Approximate values from a learned model for real and hypothetical materials (not simulated directly).

formula & functional & remark & result \\
\hline
a-HfO$_{2}$ on 1L WSe$_{2}$ & ML-r²SCAN with hybrid band edges & a learned potential made the glass; this method failed a lab check & conduction band discontinuity ΔE$_{c}$ (positive if higher in HfO$_{2}$) 1.53 eV \\
amorphous Sc0.8Ti0.2O1.6 on monolayer MoS2 & ML-r²SCAN with hybrid band edges & a learned potential made the glass; this method failed a lab check & conduction band discontinuity ΔE$_{c}$ (positive if higher in Sc$_{0.8}$Ti$_{0.2}$O$_{1.6}$) 2.19 eV \\
a-Zn$_{0.9}$Nb$_{0.1}$O$_{1.15}$ on 4H-SiC & ML-r²SCAN with hybrid band edges & a learned potential made the glass; this method failed a lab check & conduction band discontinuity ΔE$_{c}$ (positive if higher in Zn$_{0.9}$Nb$_{0.1}$O$_{1.15}$) -1.54 eV \\
a-Be$_{0.6}$Gd$_{0.4}$O$_{1.2}$ on 4H-SiC & ML-r²SCAN with hybrid band edges & a learned potential made the glass; this method failed a lab check & conduction band discontinuity ΔE$_{c}$ (positive if higher in Be$_{0.6}$Gd$_{0.4}$O$_{1.2}$) 0.99 eV \\
a-Hf$_{0.6}$Sc$_{0.4}$O$_{1.31}$P$_{0.33}$ on GaN & ML-r²SCAN with hybrid band edges & a learned potential made the glass; this method failed a lab check & conduction band discontinuity ΔE$_{c}$ (positive if higher in Hf$_{0.6}$Sc$_{0.4}$O$_{1.31}$P$_{0.33}$) 1.33 eV \\
amorphous B0.7Ni0.3O1.35 on Ge & ML-r²SCAN with hybrid band edges & a learned potential made the glass; this method failed a lab check & conduction band discontinuity ΔE$_{c}$ (positive if higher in B$_{0.7}$Ni$_{0.3}$O$_{1.35}$) 3.67 eV \\
amorphous Sc0.8Sn0.2O1.37N0.15 on 4H-SiC & ML-r²SCAN with hybrid band edges & a learned potential made the glass; this method failed a lab check & conduction band discontinuity ΔE$_{c}$ (positive if higher in Sc$_{0.8}$Sn$_{0.2}$O$_{1.37}$N$_{0.15}$) -0.12 eV \\
a-Ta$_{0.5}$La$_{0.5}$O$_{1.71}$N$_{0.19}$ on 4H-SiC & ML-r²SCAN with hybrid band edges & a learned potential made the glass; this method failed a lab check & conduction band discontinuity ΔE$_{c}$ (positive if higher in Ta$_{0.5}$La$_{0.5}$O$_{1.71}$N$_{0.19}$) 0.23 eV \\
amorphous Ga0.5Si0.5O1.27N0.32 on monolayer MoS2 & ML-r²SCAN with hybrid band edges & a learned potential made the glass; this method failed a lab check & conduction band discontinuity ΔE$_{c}$ (positive if higher in Ga$_{0.5}$Si$_{0.5}$O$_{1.27}$N$_{0.32}$) 1.24 eV \\
a-Dy$_{0.9}$Ge$_{0.1}$O$_{1.55}$ on Si & ML-r²SCAN with hybrid band edges & a learned potential made the glass; this method failed a lab check; 4f levels left out & conduction band discontinuity ΔE$_{c}$ (positive if higher in Dy$_{0.9}$Ge$_{0.1}$O$_{1.55}$) 1.55 eV \\
a-La$_{0.6}$Ca$_{0.4}$O$_{1.3}$ on GaN & ML-r²SCAN with hybrid band edges & a learned potential made the glass; this method failed a lab check & conduction band discontinuity ΔE$_{c}$ (positive if higher in La$_{0.6}$Ca$_{0.4}$O$_{1.3}$) 1.48 eV \\
amorphous Hf0.9B0.1O1.95 on Si & ML-r²SCAN with hybrid band edges & a learned potential made the glass; this method failed a lab check & conduction band discontinuity ΔE$_{c}$ (positive if higher in Hf$_{0.9}$B$_{0.1}$O$_{1.95}$) 1.59 eV \\
a-Nd$_{0.8}$Sr$_{0.2}$O$_{1.2}$N$_{0.13}$ on 1L WSe$_{2}$ & ML-r²SCAN with hybrid band edges & a learned potential made the glass; this method failed a lab check; 4f levels left out & conduction band discontinuity ΔE$_{c}$ (positive if higher in Nd$_{0.8}$Sr$_{0.2}$O$_{1.2}$N$_{0.13}$) 2.40 eV \\
a-Ga$_{0.7}$Ta$_{0.3}$O$_{1.8}$ on 4H-SiC & ML-r²SCAN with hybrid band edges & a learned potential made the glass; this method failed a lab check & conduction band discontinuity ΔE$_{c}$ (positive if higher in Ga$_{0.7}$Ta$_{0.3}$O$_{1.8}$) 0.05 eV \\
a-Ga$_{0.5}$Ti$_{0.5}$O$_{1.07}$N$_{0.46}$ on SiGe$_{3}$ & ML-r²SCAN with hybrid band edges & a learned potential made the glass; this method failed a lab check & conduction band discontinuity ΔE$_{c}$ (positive if higher in Ga$_{0.5}$Ti$_{0.5}$O$_{1.07}$N$_{0.46}$) 0.75 eV \\
a-AlO$_{1.09}$N$_{0.27}$ on Si & ML-r²SCAN with hybrid band edges & a learned potential made the glass; this method failed a lab check & conduction band discontinuity ΔE$_{c}$ (positive if higher in Al$_{1}$O$_{1.09}$N$_{0.27}$) 1.29 eV \\